Calculated results with some random noise added

When a Ge_Al substitution paired with interstitial nitrogen in wurtzite AlN is calculated with approximate HSE06, the (+1/0) level measured from the valence band maximum is 2.15 eV.